Estimates, from a fitted model

Columns: ML-estimated linear thermal expansivity [10⁻⁶/K]; ML-estimated formation enthalpy [eV/atom]; ML-estimated atomic volume Ω [Å³]
PtZn<sub>2</sub>CuSe<sub>4</sub>, 9.2, -0.55, 21.5
Ho<sub>0.9</sub>Tm<sub>0.1</sub>, 10.8, -0.09, 31.0
LiGa0.85In0.15S2, 9.5, -1.20, 20.3
Tm<sub>0.55</sub>Rh<sub>3</sub>Bi<sub>0.45</sub>O<sub>6</sub>, 8.1, -1.42, 11.26
IrCaF<sub>6</sub>, 24.4, -2.58, 14.96
SiTe<sub>4</sub>Pd<sub>2</sub>Mo<sub>2</sub>, 11.7, -0.36, 23.3
Sr<sub>0.91</sub>Ca<sub>0.09</sub>Al<sub>2</sub>C<sub>2</sub>O<sub>8</sub>, 9.1, -2.67, 12.95
Cd2AsH4I13, 29.4, -0.26, 34.6
MgHfB<sub>2</sub>S<sub>6</sub>, 9.6, -1.14, 18.49
FeMn<sub>3</sub>O<sub>4</sub>, 11.0, -1.87, 11.05
Ru<sub>15</sub>Si<sub>26</sub>, 7.6, -0.53, 13.63
Sm<sub>0.47</sub>Zr<sub>1.53</sub>Sb, 10.5, -0.92, 23.6
V<sub>3</sub>Mg<sub>2</sub>KO<sub>10</sub>, 11.3, -2.61, 13.53
Ti0.95Zr0.05N0.935 (Fm-3m), 9.2, -1.79, 9.79
Pd<sub>4</sub>SeBr<sub>6</sub>, 20.7, -0.44, 25.7
Na<sub>0.98</sub>Fe<sub>0.24</sub>Co<sub>0.76</sub>O<sub>2</sub>, 11.7, -1.63, 9.91